Learned estimates of DFT results for known or invented materials

When Ba2AcTaS6 [C2/m, monoclinic] is calculated with ML-r2SCAN shifted to the HSE06 gap, the photon energy hν at the 1 per micron onset of direct absorption is 2.19 eV.
When the junction between Hg0.25Cd0.6875Mg0.0625Se0.4375Te0.5625 and AlGaSb (50% Al) (substrate: GaSb(001)) is calculated with ML-HSE06+SOC, the predicted energy gap of Al0.5Ga0.5Sb is 1.19 eV.
We ran ML-DFT (r2SCAN) on CaSc4FeCo3Au5 [P4/mmm, tetragonal] and found that its imaginary dielectric function ε2 (interband only) at 0.5 eV is 61.
When CaHCO3 [P-1, triclinic] is calculated with ML-r2SCAN+rVV10 shifted to the HSE06 gap, the photon energy hν at the 10 per micron onset of direct absorption is 7.21 eV.
We ran ML-r2SCAN+U on TaAsO4 [I41md] and found that its F_vib including zero-point energy at 600 K is -55 meV atom⁻¹.
When AgZnGaO3 [Cm, monoclinic] is calculated with ML-r2SCAN shifted to the HSE06 gap, the index of refraction n for 589 nm light is 2.19.
We ran ML-r2SCAN shifted to the HSE06 gap on BaPdHf7O16 [P1, triclinic] and found that its Abbe number is 31.4.
When Mg4Rh3P [I4/mmm] is calculated with ML-DFT (r2SCAN), the imaginary dielectric function ε2 (interband only) at 1.25 eV is 26.6.